# Surrogate-model predictions for possibly hypothetical materials (not simulated directly)

1. glassy 40SiO2–38.8HfO2–13.9Ta2O5–7.3Al2O3 (mol%): ML-r2SCAN with HSE06's shift (remark: a learned potential made the glass; this method failed a lab check) estimated Tauc gap energy ET 5.18 eV
2. glassy 80.2SrO–13.8Ta2O5–6B2O3 (mol%): ML-r2SCAN with HSE06's shift (remark: a learned potential made the glass; this method failed a lab check) estimated Tauc gap energy ET 4.98 eV
3. glassy S1Se99: ML-r2SCAN with HSE06's shift (remark: a learned potential made the glass; this method failed a lab check) estimated Tauc gap energy ET 1.48 eV
4. amorphous B43Si41Al11La5 oxide: ML-r2SCAN with HSE06's shift (remark: a learned potential made the glass; this method failed a lab check) estimated Tauc gap energy ET 6.99 eV
5. glassy 74SiO2–10.5Al2O3–15.5SrO (mol%): ML-r2SCAN with HSE06's shift (remark: a learned potential made the glass; this method failed a lab check) estimated Tauc gap energy ET 6.70 eV
6. glassy Hf0.65Si0.18Al0.17O0.766N0.766: ML-r2SCAN with HSE06's shift (remark: a learned potential made the glass; this method failed a lab check) estimated Tauc gap energy ET 3.60 eV
7. glassy 78SiO2–13.4La2O3–8.5B2O3 (mol%): ML-r2SCAN with HSE06's shift (remark: a learned potential made the glass; this method failed a lab check) estimated Tauc gap energy ET 6.59 eV
8. glassy Y0.38Al0.34Si0.16Hf0.12O1.213N0.285: ML-r2SCAN with HSE06's shift (remark: a learned potential made the glass; this method failed a lab check) estimated Tauc gap energy ET 4.55 eV
9. glassy Nb41As11Se25Te23: ML-r2SCAN with HSE06's shift (remark: a learned potential made the glass; this method failed a lab check) estimated Tauc gap energy ET 1.73 eV
10. glassy 67.1SiO2–15.6La2O3–17.3TiO2 (mol%): ML-r2SCAN with HSE06's shift (remark: a learned potential made the glass; this method failed a lab check) estimated Tauc gap energy ET 4.65 eV
11. amorphous Al46Lu39Ti15 oxide: ML-r2SCAN with HSE06's shift (remark: a learned potential made the glass; this method failed a lab check) estimated Tauc gap energy ET 4.46 eV
12. amorphous In5Al95: ML-r2SCAN with HSE06's shift (remark: a learned potential made the glass; this method failed a lab check) estimated Tauc gap energy ET 2.17 eV
13. glassy 37.9Al2O3–23.4B2O3–38.7SiO2 (mol%): ML-r2SCAN with HSE06's shift (remark: a learned potential made the glass; this method failed a lab check) estimated Tauc gap energy ET 6.61 eV
14. glassy Ge29As27Sb4Te40: ML-r2SCAN with HSE06's shift (remark: a learned potential made the glass; this method failed a lab check) estimated Tauc gap energy ET 0.53 eV
15. glassy As45Sb17Se23Te15: ML-r2SCAN with HSE06's shift (remark: a learned potential made the glass; this method failed a lab check) estimated Tauc gap energy ET 0.84 eV
16. glassy 38.9Y2O3–61.1ZrO2 (mol%): ML-r2SCAN with HSE06's shift (remark: a learned potential made the glass; this method failed a lab check) estimated Tauc gap energy ET 5.26 eV
17. glassy 91.2SiO2–3.6K2O–5.2HfO2 (mol%): ML-r2SCAN with HSE06's shift (remark: a learned potential made the glass; this method failed a lab check) estimated Tauc gap energy ET 6.87 eV
18. glassy 60HfO2–25La2O3–15SrO (mol%): ML-r2SCAN with HSE06's shift (remark: a learned potential made the glass; this method failed a lab check) estimated Tauc gap energy ET 5.38 eV
19. amorphous Zr59La26Hf15 oxynitride with 14% N: ML-r2SCAN with HSE06's shift (remark: a learned potential made the glass; this method failed a lab check) estimated Tauc gap energy ET 3.86 eV
20. amorphous In62Ti38 oxide: ML-r2SCAN with HSE06's shift (remark: a learned potential made the glass; this method failed a lab check) estimated Tauc gap energy ET 3.55 eV
21. glassy Si44Zn20Te36: ML-r2SCAN with HSE06's shift (remark: a learned potential made the glass; this method failed a lab check) estimated Tauc gap energy ET 1.07 eV
22. amorphous Sn8Ge92: ML-r2SCAN with HSE06's shift (remark: a learned potential made the glass; this method failed a lab check) estimated Tauc gap energy ET 0.35 eV
23. glassy As17Si14Te69: ML-r2SCAN with HSE06's shift (remark: a learned potential made the glass; this method failed a lab check) estimated Tauc gap energy ET 0.80 eV
24. amorphous In59Zn31Ni10 oxide: ML-r2SCAN with HSE06's shift (remark: a learned potential made the glass; this method failed a lab check) estimated Tauc gap energy ET 1.98 eV